Machine-learning estimates, not calculations

We ran ML-predicted r2SCAN+rVV10 on a Ta<sub>5</sub>Si<sub>3</sub>(110)/AlAsO<sub>4</sub>(10-12) stack (remark: this method failed a lab check: work of separation) and found that its ideal work of separation (W<sub>sep</sub>) is 3.95 J/m².

When a V<sub>3</sub>Sb(100)/BAs(100) stack is calculated with ML-predicted r2SCAN+rVV10 (remark: this method failed a lab check: work of separation), the ideal work of separation (W<sub>sep</sub>) is 3.67 J/m².

We ran ML-predicted r2SCAN+rVV10 on a cubic TaN(100)/Mn<sub>2</sub>Au(110) stack and found that its ideal work of separation (W<sub>sep</sub>) is 2.23 J/m².

We ran ML-predicted r2SCAN+rVV10 on a Zr(0001)/NaHF<sub>2</sub>(01-12) stack (remark: this method failed a lab check: work of separation) and found that its ideal work of separation (W<sub>sep</sub>) is 0.78 J/m².

We ran ML-predicted r2SCAN+rVV10 on Y(0001) on RuB2(110) (ruthenium diboride structure) (remark: this method has passed no lab check, and failed one on pairs that react) and found that its separation work is 3.77 J/m².

We ran ML-predicted r2SCAN+rVV10 on a TaNi<sub>2</sub>(110)/LaGa<sub>2</sub>(0001) stack and found that its ideal work of separation (W<sub>sep</sub>) is 3.64 J/m².

When a monoclinic BiVO<sub>4</sub>(110)/ZnV<sub>2</sub>O<sub>6</sub>(001) stack is calculated with ML-predicted r2SCAN+rVV10, the ideal work of separation (W<sub>sep</sub>) is 0.88 J/m².

We ran ML-predicted r2SCAN+rVV10 on a PtTe(0001)/Ca<sub>3</sub>SiO(110) stack (remark: this method failed a lab check: work of separation) and found that its ideal work of separation (W<sub>sep</sub>) is 1.36 J/m².

When a TaO<sub>2</sub>(110)/ZrRh<sub>3</sub>(111) stack is calculated with ML-predicted r2SCAN+rVV10, the ideal work of separation (W<sub>sep</sub>) is 2.33 J/m².

We ran ML-predicted r2SCAN+rVV10 on a TiRu(100)/TiO<sub>2</sub>(100) [P4<sub>2</sub>/mnm] stack (remark: this method failed a lab check: work of separation) and found that its ideal work of separation (W<sub>sep</sub>) is 2.94 J/m².

We ran ML-predicted r2SCAN+rVV10 on a Ta<sub>2</sub>GaC(0001)/SrCaSn(100) stack (remark: this method failed a lab check: work of separation) and found that its ideal work of separation (W<sub>sep</sub>) is 1.71 J/m².

We ran ML-predicted r2SCAN+rVV10 on a PrScO<sub>3</sub>(100)/BAs(110) stack and found that its ideal work of separation (W<sub>sep</sub>) is 1.7 J/m².

When a NbB(111)/La<sub>2</sub>SiO<sub>5</sub>(010) stack is calculated with ML-predicted r2SCAN+rVV10 (remark: this method failed a lab check: work of separation), the ideal work of separation (W<sub>sep</sub>) is 1.53 J/m².

We ran ML-predicted r2SCAN+rVV10 on a CuAl<sub>2</sub>(110)/ScTe(10-10) stack and found that its ideal work of separation (W<sub>sep</sub>) is 0.81 J/m².

We ran ML-predicted r2SCAN+rVV10 on a LaOBr(001)/CsH(100) stack and found that its ideal work of separation (W<sub>sep</sub>) is 0.19 J/m².

When an YIr<sub>2</sub>(100)/PdSe<sub>2</sub>(001) stack is calculated with ML-predicted r2SCAN+rVV10 (remark: this method failed a lab check: work of separation), the ideal work of separation (W<sub>sep</sub>) is 2.66 J/m².